Estimated by a model fitted to DFT

crystal & functional & remark & work of separation [J/m²] \\
\hline
P2₁2₁2₁ As₂O₅(101) on top of P4₁2₁2 SiO₂(101) & estimated r²SCAN+rVV10 & - & 1.14 \\
Ibam SiSe₂(010) on top of C2/m Al₂O₃(100) & estimated r²SCAN+rVV10 & - & 0.28 \\
I4₁md TaP(001) on top of P2₁3 RhSi(111) & estimated r²SCAN+rVV10 & - & 4.84 \\
Im3̄m Nb(100) on top of P6₃/mmc NiSb(0001) & estimated r²SCAN+rVV10 & - & 4.21 \\
Pbam Ru₅Si₃(010) on top of R3̄m KLaS₂(101̄1) & estimated r²SCAN+rVV10 & this method failed a lab check: work of separation & 1.18 \\
Pm3̄m RuAl(100) on top of F4̄3m InSb(100) & estimated r²SCAN+rVV10 & this method failed a lab check: work of separation & 3.83 \\
I4/mcm Hf₂Si(001) on top of P4/mmm BaNb₄O₆(001) & estimated r²SCAN+rVV10 & - & 3 \\
Fm3̄m Pd(100) on top of Fd3̄m Lu₂Ti₂O₇(100) & estimated r²SCAN+rVV10 & this method failed a lab check: work of separation & 1.08 \\
P6₃/mmc Hf(0001) on top of I4/mmm Pt₂Si(100) & estimated r²SCAN+rVV10 & - & 4.44 \\
P4/mbm Nb3B2(100) on R-3m Bi2Te3(0001) & estimated r²SCAN+rVV10 & this method failed a lab check: work of separation & 1.92 \\
Im3̄m K(100) on top of Fd3̄m TiW(111) [bcc (111)] & estimated r²SCAN+rVV10 & - & 0.85 \\
Fm3̄m Pd(111) on top of F4̄3m ZnS(110) & estimated r²SCAN+rVV10 & this method failed a lab check: work of separation & 1.5 \\
Tl(0001)/MoN(101̄1) (δ-MoN structure) interface & estimated r²SCAN+rVV10 & this method has passed no lab check, and failed one on pairs that react & 1.58 \\
P6₃/mmc NiAs(101̄0) on top of Im3̄m Ta(100) & estimated r²SCAN+rVV10 & - & 3.87 \\
Pbcn W₂C(101) on top of P6/mmm BaAg₅(101̄0) & estimated r²SCAN+rVV10 & - & 2.79 \\
Pnma Ni₃B(010) on top of P4/mbm RbAlF₄(100) & estimated r²SCAN+rVV10 & this method failed a lab check: work of separation & 0.62 \\
I4/mmm NbPd₃(001) on top of R3m KBrO₃(112̄0) & estimated r²SCAN+rVV10 & this method failed a lab check: work of separation & 5.26 \\
P3̄1c Ti₃O(0001) on top of R3̄m Bi(011̄5) & estimated r²SCAN+rVV10 & - & 2.23 \\
Fe(110)/Al₂SiO₅(101) (andalusite structure) interface & estimated r²SCAN+rVV10 & this method failed a lab check: a work of adhesion's change between two substrates & 1.22 \\
I4̄2d MgGeAs₂(100) on top of R3̄m Ca₂Pt₃O₈(0001) & estimated r²SCAN+rVV10 & - & 1.21 \\
R3̄m TlBiTe₂(0001) on top of P3̄m1 HfSe₂(0001) & estimated r²SCAN+rVV10 & - & 0.27 \\
P4/mmm MnPt(110) on top of Fm3̄m HfO₂(110) & estimated r²SCAN+rVV10 & this method failed a lab check: work of separation & 1.75 \\
Pm-3m HoMg(110) on C2/m Ga4GeO8(20-1) & estimated r²SCAN+rVV10 & this method failed a lab check: work of separation & 2.01 \\
P4/mmm CuAu(101) on top of R3̄m RbHoS₂(101̄4) & estimated r²SCAN+rVV10 & this method failed a lab check: work of separation & 0.99 \\
Pnma Ni₂Si(001) on top of Fm3̄m HfC(100) & estimated r²SCAN+rVV10 & - & 2.75 \\
I4/mcm Ta2Ni(211) on P4/nmm BiOF(001) & estimated r²SCAN+rVV10 & this method failed a lab check: work of separation & 1.65 \\
Pm3̄m YPd₃(111) on top of P3̄m1 CaMg₂As₂(0001) & estimated r²SCAN+rVV10 & this method failed a lab check: work of separation & 1.56 \\
Pa3̄ PdSb₂(100) on top of I4/m Ti₄O₅(001) & estimated r²SCAN+rVV10 & - & 1.4 \\
Im3̄m Na(111) on top of Pm3̄m NdHg(110) & estimated r²SCAN+rVV10 & - & 0.87 \\
P6₃/mmc Ho(101̄0) on top of P6₃/mcm Ti₅Si₃(101̄1) & estimated r²SCAN+rVV10 & - & 3 \\
Fm3̄m DyH₂(110) on top of R3̄ Mo₃Te₄(101̄1) & estimated r²SCAN+rVV10 & - & 1.34 \\
Fm-3m Pd(111) on R3m Sb2TeSe2(0001) & estimated r²SCAN+rVV10 & this method failed a lab check: work of separation & 1.57 \\